Estimates, from a fitted model

Columns: ML-estimated refraction index; ML-estimated thermal conductivity [W/(m K)]; ML-estimated volume per atom [Å^3]; ML-estimated Young's modulus [GPa]
Br2 Cl4 Fe1 O2: 2.2 1.50 25 16.8
Cs2Co2W3O12: 1.9 1.84 17.0 58
N2H8GeBr6: 1.8 1.02 17.3 16.9
CsSr2CuO3.256N0.814: 2.0 1.38 18.2 72
K2WO6Li4: 1.7 1.64 12.8 71
monoclinic Na2 O8 S2 Sr1 (space group C2/c): 1.5 1.48 12.9 58
Cd3 Co1 O12 Se4: 1.9 1.50 14.6 54
As4 H4: 2.8 3.93 16.3 21.8
In5Ga3O12: 2.0 12.2 11.9 201
cubic Pb₀.₅₅₂Cd₀.₂₁₈₄Mg₀.₀₅₄₆Sr₀.₁₇₅F₂ (space group Fm-3m): 1.7 0.69 15.7 65
Cs0.96S0.04AlSeO4: 1.6 1.19 18.2 44.4
Ba1 Br2 Cl2 O7: 1.7 0.88 18.0 23.8
K₀.₆Na₀.₄AlSiO₄: 1.5 2.25 13.7 84
Fe2 O12 Se3: 1.9 4.11 13.6 74
Cd₀.₉₄TeMn₀.₀₆: 2.8 2.61 33 36.6
Mg1 O6 Si2 Sr1: 1.7 4.24 11.6 160
Ca3 Co2 Ge3 O12: 1.9 4.93 11.4 198
GaAs₀.₃N₀.₇: 2.8 17.4 14.2 196
VCuHO4 (space group R-3): 2.1 2.65 10.6 91
Br6 Rb2 Re1: 2.0 0.65 32 18.1
Al1 F7 Li2 Mg1: 1.4 4.24 10.5 104
RbNiBF6: 1.4 2.06 13.7 48.0
Nd3Al5O12: 1.9 8.3 11.4 255
N8 O1 Si6 Sr1: 2.0 7.8 11.6 243
C4 Ca5 Li4 O20 V2: 1.7 2.04 11.5 80
Cu2 La4 Rb6 S11: 2.2 0.96 29 47.7
monoclinic BrCH₂O₃Zn (space group C2/m): 1.7 1.39 12.6 39.0
Br6 Cs3 Pr1: 1.7 0.462 43 15.7
Co1 F7 K2 Ni1: 1.5 2.38 13.8 76
Cu2 Mn1 O8 P2: 1.9 2.92 11.3 103
Ce3 Rh1 S6: 3.2 1.35 22 93
tetragonal Br4 Pb1 (space group I4/mmm): 2.3 0.54 36 13.5